Formula; Symmetry; System; Method; Remark; Result
Pd(001) on top of SnO₂(110) (rutile type); -; -; ML-r2SCAN+rVV10 with HSE06 band edges; -; electron barrier 0.16 eV
orthorhombic MgTe₂F₁₀; Ibam; -; ML-HSE; -; estimated band gap 6.59 eV
Cu2Bi4Sb6Pd3O20; Cm; (10-1) surface; ML-r²SCAN; -; ionization energy 4.60 eV
hexagonal Ru₂CuGe₃ (ruthenium copper germanide); P6/mmm; (202̄1) surface plane; ML-r2SCAN+rVV10; -; surface energy 1.38 J/m2
Pd on amorphous HfO2 with 2 O/nm² between them; -; -; ML-r²SCAN; a learned potential made the glass; unrelaxed work of separation 1.79 J/m²
film of trigonal Sc₂C(0001) on hexagonal Ta₂AlC(0001); -; -; ML-r2SCAN+rVV10; this method failed a lab check; work of separation 3.61 J/m²
amorphous Cu27Mo73; -; -; ML-r²SCAN; a learned potential made the glass; density 9.76 g/cm³
LaPd2Au10; Fmmm; -; ML-r²SCAN; -; formation energy -0.29 eV/atom
Cd(0001) on top of Na₂O(111) (antifluorite type); -; -; ML-r2SCAN+rVV10; this method failed a lab check; work of separation 0.52 J/m²
triclinic MnGa₂Se₃Sn; P1; -; ML-HSE; -; estimated band gap 1.76 eV
NaNbO3/K0.5Na0.5Ta0.25Nb0.75O3 on Sr0.5Ca0.5Zr0.5Ti0.5O3(001); -; -; an ML model of a dielectric-dependent hybrid + SOC; this method failed a lab check; hole barrier from the first layer into the second 0.00 eV
Fm-3m LaMg3(111) on P42/mnm MgF2(101), fit 2; -; -; ML-r2SCAN+rVV10 with HSE06 band edges; this method failed a lab check; electron barrier 1.95 eV
Tb4Si2O7S3; I41/amd; -; ML-r²SCAN; -; hole mass 2.44 m_e
Lu6ZnMgC2; Fm-3m; -; ML-GGA-PBEsol; -; bulk modulus 77 GPa
monoclinic C₄H₆AlFO₆; C2/m; -; ML-HSE; -; estimated band gap 6.66 eV
orthorhombic intermetallic Sn₂CuGa₃; Cmcm; (110) surface plane; ML-r²SCAN; -; work function 4.30 eV